Approximate values: calculated results with some random noise added.

Method: approximate HSE; property: (3-/2-) CTL below the CBM; structure: a Mg dopant on a Ga site adjacent to a missing Ga atom (MgGa–VGa) in cubic gallium arsenide (remark: Mg_Ga–v_Ga can rearrange into a lower defect); value: 1.0 eV.
The approximate HSE interface segregation energy with respect to a bulk-like site in InP for F_i at the In0.5Ga0.5As/InP(001) heterointerface (1.43 x 10^14 cm^-2) is about -0.23 eV.
The approximate r2SCAN+rVV10 with HSE06 band edges value of the conduction band discontinuity ΔEc (positive if higher in SnSe2) for SnSe2(0001) grown on Ca4P2O(001) is about -1.6 eV.
Approximate HSE06 + spin-orbit coupling valence band discontinuity ΔEv (positive if higher in GaAs0.5625Sb0.4375) for the GaAs0.5625Sb0.4375/In0.625Al0.1875Ga0.1875As heterojunction on a (001) InP substrate: about 0.19 eV.
Using approximate r²SCAN, we find that the per-defect segregation energy for a (11-24) grain boundary in Ru with O in hole 1 is -1.51 eV.
For substitutional Mg adjacent to H in an interstitial position (Mg_C–H_i) in cubic diamond (carbon), approximate r²SCAN gives the (0/+) CTL above the VBM as about 0.23 eV.
Modelling N on O's site next to Ti on Zr's site in monoclinic ZrO2 (P21/c) with approximate PBE0, one finds that the (3+/4+) CTL above the VBM is about 1.64 eV.
Evaluating the 3D migration barrier for Co migration by the vacancy mechanism in Rh (Fm-3m, fcc, on Rh's site, paired with a vacancy of Rh) with approximate r²SCAN gives 1.79 eV.
For Li on Zn's site next to Mg on Zn's site in InGaZnO4 (P2/m, an ordered alloy), approximate HSE gives the binding energy (neutral defects, energy released on pairing) as 0.3 eV.
